# Output of a DFT surrogate for possibly hypothetical materials (not simulated directly)

[ML-r²SCAN+rVV10] Cd(0001)/HfSi(111) (remark: this method failed a lab check): work of separation = 1.5 J/m²
[ML-r²SCAN+rVV10] Ir(001)/Ni2B(112) (remark: this method failed a lab check): work of separation = 5.0 J/m²